Estimated by a model fitted to DFT

Task: estimate the ML-predicted DFT-HSE06 result for the Hf-vacancy pair (HfO–VHf) in o-hafnium oxide (space group Pca2₁, orthorhombic) (remark: shallow levels aren't counted).
Answer: E_CBM - E(4-/5-) 0.4 eV

Task: estimate the ML-predicted DFT-HSE06 result for the Ca-vacancy pair (CaZr–VZr) in monoclinic zirconia (remark: shallow levels aren't counted).
Answer: E_CBM - E(0/2-) 3.68 eV

Task: estimate the estimated DFT-HSE06 result for the As-P pair (AsSc–PSc) in C-type scandium oxide (remark: shallow levels aren't counted).
Answer: E_CBM - E(0/2-) 1.28 eV

Q: What does ML-predicted DFT-HSE06 give for the La-N pair (La_{Zr}–Nᵢ) in HfZrO₄ (HZO) (space group Pc, monoclinic) (chemically ordered alloy) (remark: shallow levels aren't counted)?
A: The E_CBM - E(1+/0) is 3.54 eV.

Q: What does ML-estimated DFT-HSE06 give for the F-F pair (FSe–FSe) in 2H-tungsten diselenide (remark: shallow levels aren't counted)?
A: The E_CBM - E(2+/1+) is 0.95 eV.

Task: estimate the surrogate DFT-HSE06 result for the As-S pair (AsGe–SO) in alpha-quartz germanium dioxide (space group P3₁21, trigonal) (remark: shallow levels aren't counted).
Answer: E_CBM - E(3+/1+) 4.87 eV

Task: estimate the estimated DFT-HSE06 result for C on Ga's site next to interstitial Co in zinc-blende GaAs (space group F-43m) (remark: shallow levels aren't counted).
Answer: E_CBM - E(2+/0) 0.66 eV

Q: What does ML-DFT-HSE06 give for the Cu-Sc pair (CuSi–ScSi) in alpha-quartz silica (space group P3₂21, trigonal) (remark: shallow levels aren't counted)?
A: The E_CBM - E(3-/4-) is 2.04 eV.

Task: estimate the ML-DFT-HSE06 result for interstitial Cl next to interstitial vanadium in Si (silicon) (remark: shallow levels aren't counted).
Answer: E_CBM - E(2+/1+) 0.71 eV

Task: estimate the estimated DFT-HSE06 result for the Mn-Ni pair (Mn_{Mg}–Niᵢ) in MgO (magnesium oxide) (remark: shallow levels aren't counted).
Answer: E_CBM - E(0/1-) 1.07 eV

Q: What does ML-predicted DFT-HSE06 give for the As-C pair (As_{Se}–Cᵢ) in ZnSe (zinc selenide) (remark: shallow levels aren't counted)?
A: The E_CBM - E(1+/1-) is 1.13 eV.

Task: estimate the ML-estimated DFT-HSE06 result for the Mn-Fe pair (Mn_{Ga}–Feᵢ) in GaN (gallium nitride) (remark: shallow levels aren't counted).
Answer: E_CBM - E(2+/1+) 2.43 eV